What's the ML-estimated volume modulus of YCrSb0.2B1.8S6 (R-3, rhombohedral)? It's 57 GPa.